Surrogate-model predictions

{"formula": "zinc-blende SiGe", "sg": "F-43m", "case": "P on Si's site next to interstitial Mn, an ordered alloy", "xc": "ML-estimated HSE06", "remark": "shallow levels aren't counted", "trap level E_t − E_v (2+/1+) [eV]": 0.44}
{"formula": "cuprite (Cu₂O)", "case": "W on the Cu site paired with As on the O site", "xc": "estimated HSE06", "remark": "shallow levels aren't counted", "trap level E_t − E_v (1+/0) [eV]": 0.31}
{"formula": "zinc-blende GaAs", "sg": "F-43m", "case": "Ca on Ga's site next to interstitial Ni", "xc": "surrogate HSE06", "remark": "shallow levels aren't counted", "trap level E_t − E_v (0/1-) [eV]": 0.55}
{"formula": "α-GaN", "case": "Ti on the Ga site paired with Fe on the Ga site", "xc": "ML-estimated HSE06", "remark": "shallow levels aren't counted", "trap level E_t − E_v (1+/0) [eV]": 2.11}
{"formula": "C", "sg": "Fd-3m", "case": "N at a substitutional site paired with Ga at a substitutional site", "xc": "ML-predicted HSE06", "remark": "shallow levels aren't counted", "trap level E_t − E_v (0/1-) [eV]": 4.8}
{"formula": "4H-SiC", "sg": "P63mc", "case": "N on C's site next to Y on Si's site", "xc": "ML-predicted HSE06", "remark": "shallow levels aren't counted", "trap level E_t − E_v (1+/0) [eV]": 0.24}
{"formula": "Hf1 O2", "sg": "Pca2₁", "case": "Hf monovacancy paired with Si on the O site", "xc": "estimated HSE06", "remark": "shallow levels aren't counted", "trap level E_t − E_v (0/2-) [eV]": 3.56}
{"formula": "wurtzite BeO", "sg": "P6₃mc", "case": "Ca on the Be site paired with Ba on the Be site", "xc": "ML-predicted HSE06", "remark": "shallow levels aren't counted", "trap level E_t − E_v (1+/0) [eV]": 1.7}
{"formula": "2H-WSe₂", "case": "P on the Se site paired with Mg on the W site", "xc": "ML-predicted HSE06", "remark": "shallow levels aren't counted", "trap level E_t − E_v (1+/0) [eV]": 0.07}
{"formula": "zinc-blende InP", "case": "O in an interstitial position paired with As on the In site", "xc": "ML-HSE06", "remark": "shallow levels aren't counted", "trap level E_t − E_v (1+/0) [eV]": 0.78}
{"formula": "monoclinic ZrO2", "sg": "P21/c", "case": "Cl on O's site next to Te on O's site", "xc": "ML-predicted HSE06", "remark": "shallow levels aren't counted", "trap level E_t − E_v (0/1-) [eV]": 4.84}
{"formula": "alpha-quartz SiO₂", "case": "N in an interstitial position paired with B on the Si site", "xc": "estimated HSE06", "remark": "shallow levels aren't counted", "trap level E_t − E_v (1-/2-) [eV]": 5.56}